1. TiNiRhGe (I-4m2): ML-r²SCAN bare plasma frequency ω_pl 1.8 eV
2. monoclinic CS3Sc6Te2 (C2/m): ML-r²SCAN bare plasma frequency ω_pl 2.7 eV